Surrogate-model predictions for possibly hypothetical materials (not calculations)

Calculations on the (11-20) surface of InSn2Se3 in P-3m1 with ML-r2SCAN+rVV10 yield a work function of 4.33 eV.